A fitted model's guesses for real and hypothetical materials (not simulated directly).

We ran ML-r²SCAN on CsMg8InPd6 (space group I4/mmm) and found that its E is 46 GPa.

We ran ML-r2SCAN+U on Ca2CoNbO6 (space group P21/c) and found that its E is 266 GPa.

When Ca4Ir3Pd (space group P4/mmm) is calculated with ML-r²SCAN, the E is 91 GPa.

We ran ML-r2SCAN+rVV10 on Cd14Sb17 (space group R3m) and found that its E is 41 GPa.